Calculated results with some random noise added

Q: What does approximate r2SCAN give for diffusing Mn interstitials in the +3 charge state in ZrSiO4 (I41/amd) (zircon-type, unpaired electrons: 4)?
A: The activation energy for migration (along [0 0 1]) is 0.84 eV.